Machine-learning estimates, not calculations

Calculations on the Hf(10$\bar{1}$1) [P6$_{3}$/mmc]/Rh(111) [Fm$\bar{3}$m] interface with ML-estimated r²SCAN+rVV10 yield a work of interfacial separation of 5.58 J m⁻².
With ML-estimated r²SCAN+rVV10, we obtain for the TiSi$_{2}$(010) [Cmcm]/BaGeF$_{6}$(01$\bar{1}$2) [R$\bar{3}$m] interface (remark: this method failed a lab check: work of separation) a work of interfacial separation of 1.1 J m⁻².
With ML-estimated r²SCAN+rVV10, we obtain for the ZrB$_{12}$(111) [Fm$\bar{3}$m]/Mg$_{4}$Nb$_{2}$O$_{9}$(0001) [P$\bar{3}$c1] interface (remark: this method failed a lab check: work of separation) a work of interfacial separation of 1.14 J m⁻².
Calculations on the VRh$_{3}$(100) [Pm$\bar{3}$m]/Ru$_{5}$Si$_{3}$(010) [Pbam] interface with ML-estimated r²SCAN+rVV10 yield a work of interfacial separation of 5.17 J m⁻².
Calculations on the Pd(001)/TaC(110) interface with ML-estimated r²SCAN+rVV10 (remark: this method has passed no lab check, and failed one on pairs that react) yield a work of separation (WoS) of 4.37 J m⁻².
With ML-estimated r²SCAN+rVV10, we obtain for the Sb(0001)/SrF$_{2}$(110) interface (remark: this method failed a lab check: a work of adhesion's change between two substrates) a work of separation (WoS) of 0.22 J m⁻².
With ML-estimated r²SCAN+rVV10, we obtain for the ZrRh$_{3}$(111) [Pm$\bar{3}$m]/NbIr$_{3}$(110) [Pm$\bar{3}$m] interface a work of interfacial separation of 4.86 J m⁻².
With ML-estimated r²SCAN+rVV10, we obtain for P4/mmm MnPd(101) on P4/nmm NdOCl(001) (remark: this method failed a lab check: work of separation) a work of interfacial separation of 0.6 J m⁻².